Estimated by a model fitted to DFT

Compound; Method; Remark; Result
Zn(0001) on Mo2C(111) (ζ-Fe2N structure); ML-r²SCAN+rVV10; this method has passed no lab check, and failed one on pairs that react; separation work 2.63 J m⁻²
cubic copper tantalum selenide (100)/orthorhombic zinc monoantimonide (100); ML-r²SCAN+rVV10; -; ideal work of separation (W_sep) 0.53 J m⁻²
CaCu5-type ThIr5(0001)/full-Heusler Co2FeAl(111); ML-r²SCAN+rVV10; -; ideal work of separation (W_sep) 4.82 J m⁻²
TiAl3-type NbGa3(112)/C49 zirconium disilicide (001); ML-r²SCAN+rVV10; -; ideal work of separation (W_sep) 2.49 J m⁻²
body-centered cubic tungsten(100)/tetragonal CoGa3(001); ML-r²SCAN+rVV10; -; ideal work of separation (W_sep) 4.59 J m⁻²
Pm-3n W(110) on C2/m TaSb2(10-1); ML-r²SCAN+rVV10; -; ideal work of separation (W_sep) 2.52 J m⁻²
Cmcm Zr3AlN(001) on R-3 YI3(0001); ML-r²SCAN+rVV10; this method failed a lab check: work of separation; ideal work of separation (W_sep) 0.44 J m⁻²
Fm-3m TiC(100) on P4/mmm MnAl(201); ML-r²SCAN+rVV10; -; ideal work of separation (W_sep) 2.68 J m⁻²
hexagonal Ti2AlC(0001)/cubic Ba3SnO(110); ML-r²SCAN+rVV10; -; ideal work of separation (W_sep) 1.46 J m⁻²
pyrite copper disulfide (100)/body-centered cubic molybdenum(100); ML-r²SCAN+rVV10; -; ideal work of separation (W_sep) 4.17 J m⁻²
Fd-3m SrPd2(110) on Fm-3m K2Te(110); ML-r²SCAN+rVV10; this method failed a lab check: work of separation; ideal work of separation (W_sep) 0.9 J m⁻²
trigonal Ti6O(10-10)/hexagonal ruthenium(10-11); ML-r²SCAN+rVV10; -; ideal work of separation (W_sep) 5.41 J m⁻²
hexagonal SrAgP(10-10)/tetragonal Ba3In2O6(001); ML-r²SCAN+rVV10; -; ideal work of separation (W_sep) 0.82 J m⁻²
tetragonal lutetium phosphate (110)/zircon-type hafnium silicate (110); ML-r²SCAN+rVV10; -; ideal work of separation (W_sep) 1.43 J m⁻²
trigonal platinum diselenide (0001)/hexagonal tungsten mononitride (10-10); ML-r²SCAN+rVV10; -; ideal work of separation (W_sep) 0.47 J m⁻²
hexagonal vanadium diboride (10-12)/rhombohedral Ge4As2Te7(0001); ML-r²SCAN+rVV10; this method failed a lab check: work of separation; ideal work of separation (W_sep) 1.9 J m⁻²
P4/nmm InBi(001) on P4/mmm NbIr(110); ML-r²SCAN+rVV10; -; ideal work of separation (W_sep) 2.44 J m⁻²
orthorhombic YGe(001)/cubic ScPd3(100); ML-r²SCAN+rVV10; -; ideal work of separation (W_sep) 2.76 J m⁻²
orthorhombic perovskite barium metaplumbate (121)/cubic lead selenide (110); ML-r²SCAN+rVV10; -; ideal work of separation (W_sep) 1.05 J m⁻²
tetragonal Hf5Te4(110)/tetragonal lanthanum copper oxyselenide (101); ML-r²SCAN+rVV10; this method failed a lab check: work of separation; ideal work of separation (W_sep) 0.78 J m⁻²
hexagonal titanium(10-11)/orthorhombic Ir3Si4(100); ML-r²SCAN+rVV10; -; ideal work of separation (W_sep) 4.53 J m⁻²
R-3c Ti2O3(0001) on P63/mmc MgMoN2(0001); ML-r²SCAN+rVV10; this method failed a lab check: work of separation; ideal work of separation (W_sep) 1.41 J m⁻²
body-centered cubic tantalum(100)/tetragonal thulium oxyiodide (001); ML-r²SCAN+rVV10; this method failed a lab check: work of separation; ideal work of separation (W_sep) 0.78 J m⁻²
ruthenium aluminide (110) on tantalum nitride (10−10) (tungsten carbide type); ML-r²SCAN+rVV10; this method has passed no lab check, and failed one on pairs that react; separation work 2.86 J m⁻²